Estimated by a model fitted to DFT

{"compound": "LiAlSi(110) (F-43m)/LaCuOSe(100) (P4/nmm)", "method": "ML-estimated r2SCAN+rVV10", "work of separation [J/m²]": 1.1}
{"compound": "TaTe4(100) (P4/mcc)/Mg(10-10) (P6_3/mmc)", "method": "ML-estimated r2SCAN+rVV10", "work of separation [J/m²]": 1}
{"compound": "HfSi(210) (Pnma)/Cd2GeAs4(001) (Pnma)", "method": "ML-estimated r2SCAN+rVV10", "remark": "this method failed a lab check: work of separation", "work of separation [J/m²]": 1.3}
{"compound": "BN(110) (zinc blende structure) covered by CoAl(110)", "method": "ML-estimated r2SCAN+rVV10", "remark": "this method failed its lab check", "work of separation [J/m²]": 2.1}
{"compound": "C(110) (diamond structure) covered by Li(110)", "method": "ML-estimated r2SCAN+rVV10", "remark": "this method failed its lab check", "work of separation [J/m²]": 2.5}
{"compound": "ThTe(110) (Pm-3m)/LaCu2(10-10) (P6/mmm)", "method": "ML-estimated r2SCAN+rVV10", "work of separation [J/m²]": 2.1}
{"compound": "Zr5Te6(10-11) (P-3m1)/Au(110) (Fm-3m)", "method": "ML-estimated r2SCAN+rVV10", "work of separation [J/m²]": 1.6}
{"compound": "TbVO4(100) (I4_1/amd)/GdVO4(100) (I4_1/amd)", "method": "ML-estimated r2SCAN+rVV10", "work of separation [J/m²]": 1.6}
{"compound": "CaSnO3(010) (Pnma)/CoAl2O4(100) (Fd-3m)", "method": "ML-estimated r2SCAN+rVV10", "work of separation [J/m²]": 2.8}
{"compound": "TiIr3(111) (Pm-3m)/CoSn2(100) (I4/mcm)", "method": "ML-estimated r2SCAN+rVV10", "work of separation [J/m²]": 2.7}
{"compound": "YGe(010) (Cmcm)/Nb(100) (Im-3m)", "method": "ML-estimated r2SCAN+rVV10", "work of separation [J/m²]": 2.9}
{"compound": "HfN(100) (Fm-3m)/WSi2(110) (I4/mmm)", "method": "ML-estimated r2SCAN+rVV10", "work of separation [J/m²]": 2.7}
{"compound": "Cu2GeTe3(101) (Imm2)/CaO2H2(0001) (P-3m1)", "method": "ML-estimated r2SCAN+rVV10", "remark": "this method failed a lab check: work of separation", "work of separation [J/m²]": 0.3}
{"compound": "TaSi2(10−11) (C40 type) covered by Mo(110)", "method": "ML-estimated r2SCAN+rVV10", "remark": "this method has passed no lab check, and failed one on pairs that react", "work of separation [J/m²]": 4.3}
{"compound": "R32 Ni3Se2(01-12) on C2/m BaBiO3(10-1)", "method": "ML-estimated r2SCAN+rVV10", "remark": "this method failed a lab check: work of separation", "work of separation [J/m²]": 1.2}
{"compound": "Os(0001) on Y2Si2O7(110) (thortveitite structure)", "method": "ML-estimated r2SCAN+rVV10", "remark": "this method failed a lab check: a work of adhesion's change between two substrates", "work of separation [J/m²]": 1.1}
{"compound": "La2SiO5(−101) (X1 oxyorthosilicate type) covered by Pt(001)", "method": "ML-estimated r2SCAN+rVV10", "remark": "this method failed a lab check: a work of adhesion's change between two substrates", "work of separation [J/m²]": 1.2}
{"compound": "Au(001) on MoN(10−10) (δ-MoN structure)", "method": "ML-estimated r2SCAN+rVV10", "remark": "this method has passed no lab check, and failed one on pairs that react", "work of separation [J/m²]": 1.8}
{"compound": "Ti5Al2C3(0001) (R-3m)/Cu3Au(100) (Pm-3m)", "method": "ML-estimated r2SCAN+rVV10", "work of separation [J/m²]": 4.2}
{"compound": "P63/mmc Nb2GaC(0001) on Pnnm Bi2O2S(110)", "method": "ML-estimated r2SCAN+rVV10", "remark": "this method failed a lab check: work of separation", "work of separation [J/m²]": 3.1}
{"compound": "La(0001) (P6_3/mmc)/LaSn3(100) (Pm-3m)", "method": "ML-estimated r2SCAN+rVV10", "work of separation [J/m²]": 2.4}
{"compound": "CoGe2(201) (Cmce)/YSi2(10-11) (P6/mmm)", "method": "ML-estimated r2SCAN+rVV10", "work of separation [J/m²]": 2}
{"compound": "AgScSe2(10-10) (P-3m1)/Zn2V2O7(110) (C2/m)", "method": "ML-estimated r2SCAN+rVV10", "work of separation [J/m²]": 1.1}
{"compound": "MgAu(111) (Pm-3m)/Tl(0001) (P6_3/mmc)", "method": "ML-estimated r2SCAN+rVV10", "work of separation [J/m²]": 1.3}
{"compound": "P-6m2 NbN(10-10) on R-3m SrCN2(01-12)", "method": "ML-estimated r2SCAN+rVV10", "remark": "this method failed a lab check: work of separation", "work of separation [J/m²]": 0.9}
{"compound": "NdPO4(010) (P2_1/c)/TiNb3O6(10-11) (R-3)", "method": "ML-estimated r2SCAN+rVV10", "work of separation [J/m²]": 1.3}
{"compound": "HoHg(111) (Pm-3m)/Sn2S3(001) (Pnma)", "method": "ML-estimated r2SCAN+rVV10", "remark": "this method failed a lab check: work of separation", "work of separation [J/m²]": 3}
{"compound": "Ca(100) (Fm-3m)/CaI2(0001) (P-3m1)", "method": "ML-estimated r2SCAN+rVV10", "remark": "this method failed a lab check: work of separation", "work of separation [J/m²]": 0.2}
{"compound": "Fm-3m TiN(100) on P63/mmc PdTe(0001)", "method": "ML-estimated r2SCAN+rVV10", "work of separation [J/m²]": 1.6}
{"compound": "WC(10-11) (P-6m2)/TiIr3(110) (Pm-3m)", "method": "ML-estimated r2SCAN+rVV10", "work of separation [J/m²]": 6}
{"compound": "Y3Ge4(001) (Cmcm)/YCrO3(001) (Pnma)", "method": "ML-estimated r2SCAN+rVV10", "remark": "this method failed a lab check: work of separation", "work of separation [J/m²]": 1.9}
{"compound": "HfO2(111) (baddeleyite structure) covered by Sr(111)", "method": "ML-estimated r2SCAN+rVV10", "remark": "this method failed a lab check: a work of adhesion's change between two substrates", "work of separation [J/m²]": 1}